Estimated by a model fitted to DFT

interface between Al (111) and BaSO4 (100) (baryte structure) by ML-estimated r2SCAN+rVV10 (remark: this method failed a lab check: a work of adhesion's change between two substrates) -> work of separation 0.62 J/m²
Im-3m Fe (110) on P6_3/mmc Pm (0001) by ML-estimated r2SCAN+rVV10 -> work of separation 3.4 J/m²
Pm-3m Ca3BiN (100) on Pm-3m KHgF3 (100) by ML-estimated r2SCAN+rVV10 -> work of separation 3.28 J/m²
NiAl(110) on YPO4(100) (zircon structure) by ML-estimated r2SCAN+rVV10 (remark: this method failed a lab check: a work of adhesion's change between two substrates) -> work of separation 0.71 J/m²
P6/mmm YB2 (10-11) on I4_1/a CaMoO4 (001) by ML-estimated r2SCAN+rVV10 (remark: this method failed a lab check: work of separation) -> work of separation 1.41 J/m²
Fm-3m HfN(100) on R-3m RbYS2(11-20) by ML-estimated r2SCAN+rVV10 (remark: this method failed a lab check: work of separation) -> work of separation 0.84 J/m²
Fm-3m Pt (111) on Pm-3m LaCd (110) by ML-estimated r2SCAN+rVV10 -> work of separation 4.04 J/m²
P-421c Pd4Se(110) on Fm-3m NbC(100) by ML-estimated r2SCAN+rVV10 -> work of separation 2.96 J/m²
Fm-3m Ag (111) on R-3c PrAlO3 (10-14) by ML-estimated r2SCAN+rVV10 (remark: this method failed a lab check: work of separation) -> work of separation 0.75 J/m²
Pm-3m ThTe (110) on P-3m1 ZrTe2 (0001) by ML-estimated r2SCAN+rVV10 -> work of separation 1.02 J/m²
interface between Ru (0001) and Ta2B (101) (CuAl2 structure) by ML-estimated r2SCAN+rVV10 (remark: this method has passed no lab check, and failed one on pairs that react) -> work of separation 5.32 J/m²
Pm-3n Nb3Te (111) on R-3m La2GeI2 (0001) by ML-estimated r2SCAN+rVV10 (remark: this method failed a lab check: work of separation) -> work of separation 0.87 J/m²
Fd-3m YNi2(111) on Pm-3m LaMg(111) by ML-estimated r2SCAN+rVV10 -> work of separation 2.58 J/m²
P6/mmm ThNi2 (10-11) on P6_3/mmc TaS2 (0001) by ML-estimated r2SCAN+rVV10 -> work of separation 2.15 J/m²
Cmcm Hf3AlN(010) on P-31m BaSb2O6(11-20) by ML-estimated r2SCAN+rVV10 (remark: this method failed a lab check: work of separation) -> work of separation 4.21 J/m²
P4/mmm CuAu(001) on P-4m2 AlInAs2(100) [zincblende (110)] by ML-estimated r2SCAN+rVV10 (remark: this method failed a lab check: work of separation) -> work of separation 2.11 J/m²
Pnma Cr3C2 (001) on Fd-3m LaRh2 (100) by ML-estimated r2SCAN+rVV10 -> work of separation 3.85 J/m²
I4/mmm TiGa3 (101) on P4_2/nmc HfO2 (101) by ML-estimated r2SCAN+rVV10 (remark: this method failed a lab check: work of separation) -> work of separation 0.99 J/m²
I4/mcm CoSn2 (110) on C2/m Nb6C5 (11-1) by ML-estimated r2SCAN+rVV10 -> work of separation 2.74 J/m²
R-3m Ba3P2O8(0001) on Fm-3m K2Se(111) by ML-estimated r2SCAN+rVV10 -> work of separation 0.81 J/m²
Fd-3m NdMg2 (110) on Fm-3m Co (111) by ML-estimated r2SCAN+rVV10 -> work of separation 2.93 J/m²
Fm-3m Pb(111) on Cmcm BaPdS2(110) by ML-estimated r2SCAN+rVV10 (remark: this method failed a lab check: work of separation) -> work of separation 0.54 J/m²
P6_3/mmc Co (0001) on Fm-3m CoSi2 (111) by ML-estimated r2SCAN+rVV10 -> work of separation 4.01 J/m²
Fm-3m Co2FeGa (111) on Pnma SrY2O4 (100) by ML-estimated r2SCAN+rVV10 (remark: this method failed a lab check: work of separation) -> work of separation 1.33 J/m²